compound; space group; system; method; remark; result
Ba2InN; Cmcm; -; ML-r2SCAN+rVV10; -; predicted energy gap 0.00 eV
orthorhombic Cd₂In₂Mg₇S₁₂; Fdd2, #43; -; ML-r2SCAN meta-GGA; -; electronic dielectric constant 4.40
orthorhombic Ca₂VZn₂; Immm, #71; -; ML-r2SCAN meta-GGA; -; bulk elastic modulus 44.1 GPa
anti-ThCr2Si2-type La₂BiO₂(101) on a cubic SiC₂N₄(100) substrate; -; -; ML-r2SCAN+rVV10 with HSE06 band edges; this method failed a lab check; E_c − E_F at the interface 2.69 eV
HfZr3Ti2O12; P1; -; ML-r2SCAN meta-GGA; -; low-frequency dielectric constant 30.6
tetragonal CdCl₁₂CuLi₂Y₂; P4mm, #99; -; ML-HSE06 hybrid DFT; -; predicted energy gap 2.62 eV
indium aluminum silicon oxide glass (Al/(In+Al+Si) = 0.26, Si/(In+Al+Si) = 0.19); -; -; ML-r2SCAN+rVV10; a learned potential made the glass; energy of formation ΔE_f -2.38 eV atom⁻¹
orthorhombic boron oxide; Cmc2₁, #36; Cu interstitial, at the chemical potential limit most favorable to the defect; ML-r2SCAN with HSE06 band edges; further charges may be stable; formation energy with the Fermi level at midgap 4.59 eV
trigonal SnS₂(0001) covered by orthorhombic CaSO₄(001); -; -; ML-r2SCAN+rVV10 with HSE06 band edges; -; ΔE_v (CaSO₄ relative to SnS₂) -0.89 eV
CuZnSe2; P3m1; -; ML-GGA-PBEsol; -; ρ(300 K) 37.8 micro-ohm cm
orthorhombic lithium metaarsenate; Cmcm, #63; (110) surface, from the bulk band edges; ML-r2SCAN+U; -; VBM depth below vacuum 7.78 eV
hexagonal calcium metaborate; P6₃, #173; -; ML-r2SCAN meta-GGA; -; modulus of elasticity in shear 88 GPa